Estimates from a network trained on simulations for materials that may not exist (not calculations)

We ran ML-r²SCAN on the strontium nickel chromium sulfide Sr₂Ni₂CrS₅ in C2/m, no. 12 (remark: without LO-TO splitting) and found that its maximum zone-center phonon frequency (no LO-TO splitting) is 361 cm⁻¹. When Ca2NiWO6 in P31 is calculated with ML-r²SCAN (remark: without LO-TO splitting), the maximum zone-center phonon frequency (no LO-TO splitting) is 844 cm⁻¹. When the gallium palladium arsenide GaPdAs in P6̄2m, no. 189 is calculated with ML-r²SCAN (remark: without LO-TO splitting), the maximum zone-center phonon frequency (no LO-TO splitting) is 222 cm⁻¹. We ran ML-r²SCAN on the titanium silver gold selenide Ti₂AgAu₅Se₇ in R3m, no. 160 (remark: without LO-TO splitting) and found that its maximum zone-center phonon frequency (no LO-TO splitting) is 323 cm⁻¹. When LiTmSe2 in R-3m is calculated with ML-r²SCAN (remark: without LO-TO splitting), the maximum zone-center phonon frequency (no LO-TO splitting) is 245 cm⁻¹. We ran ML-r²SCAN on La2Zn15Ni11 in Pm (remark: without LO-TO splitting) and found that its maximum zone-center phonon frequency (no LO-TO splitting) is 272 cm⁻¹. We ran ML-r²SCAN on Ca₂Mg₄Sb₃F₃ in P1̄, no. 2 (remark: without LO-TO splitting) and found that its maximum zone-center phonon frequency (no LO-TO splitting) is 374 cm⁻¹. We ran ML-r2SCAN+U on Mn₃OF₈ in Cc, no. 9 (remark: without LO-TO splitting) and found that its maximum zone-center phonon frequency (no LO-TO splitting) is 768 cm⁻¹. When the magnesium chloride MgCl in Cmcm, no. 63 is calculated with ML-r²SCAN (remark: without LO-TO splitting), the maximum zone-center phonon frequency (no LO-TO splitting) is 351 cm⁻¹. We ran ML-r²SCAN on MnRhZn in F-43m (remark: without LO-TO splitting) and found that its maximum zone-center phonon frequency (no LO-TO splitting) is 223 cm⁻¹. We ran ML-PBEsol+U on the lithium palladium tin oxide Li₄PdSnO₆ in C2, no. 5 (remark: without LO-TO splitting) and found that its maximum zone-center phonon frequency (no LO-TO splitting) is 605 cm⁻¹. We ran ML-r²SCAN on Li2PbMgO4 in I-4m2 (remark: without LO-TO splitting) and found that its maximum zone-center phonon frequency (no LO-TO splitting) is 561 cm⁻¹.